Machine-learning estimates for real and hypothetical materials (not first-principles results):

- rhombohedral ZnTiO₃ [R3̄], lithium in an interstitial position: ML-HSE06 (remark: further charges may be stable) (0/+1) level relative to the valence band maximum 4.08 eV
- tetragonal BeCd₃Te₄ [I4̄2m], magnesium dopant on a cadmium site: ML-DD-RSH-CAM (remark: further charges may be stable) (0/+1) level relative to the valence band maximum 0.01 eV
- orthorhombic SrAl₄O₇ [Pnma], oxygen self-interstitial: ML-r2SCAN with HSE06 band edges (remark: further charges may be stable) (0/+1) level relative to the valence band maximum 1.00 eV
- cubic Pa₃Pt₃Sb₄ [I4̄3d], tellurium dopant on an antimony site: ML-HSE06 (remark: further charges may be stable) (0/+1) level relative to the valence band maximum 0.78 eV
- monoclinic Cu₂CdSnSe₂S₂ [C2], promethium dopant on a cadmium site: ML-HSE06 (remark: further charges may be stable; 4f levels left out) (0/+1) level relative to the valence band maximum 0.85 eV
- cubic HgCd₃S₄ [P4̄3m], lithium in an interstitial position: ML-DD-RSH-CAM (remark: further charges may be stable) (0/+1) level relative to the valence band maximum 2.19 eV
- monoclinic Yb₂ZnCd₃P₂Se₁₀ [P2₁], antisite selenium on the cadmium sublattice: ML-r2SCAN+rVV10 with HSE06 band edges (remark: further charges may be stable) (0/+1) level relative to the valence band maximum 0.29 eV
- tetragonal Al₂SbP [P4̄m2], aluminum vacancy defect: ML-HSE06 (remark: further charges may be stable) (0/+1) level relative to the valence band maximum 0.39 eV
- Mg3SiPN5 [P1], Ni on Mg's site: ML-r2SCAN with HSE06 band edges (remark: further charges may be stable) (0/+1) level relative to the valence band maximum 0.82 eV
- tetragonal Ca₂SnSiP₄ [I4̄], tin vacancy defect: ML-r2SCAN with HSE06 band edges (remark: further charges may be stable) (0/+1) level relative to the valence band maximum 0.96 eV
- tetragonal HgZnSe₂ [I4̄2d], selenium self-interstitial: ML-HSE06 (remark: further charges may be stable) (0/+1) level relative to the valence band maximum 0.39 eV
- Ga2InSb3 [I-4m2], Sb on In's site: ML-r2SCAN+rVV10 with HSE06 band edges (remark: further charges may be stable) (0/+1) level relative to the valence band maximum 0.52 eV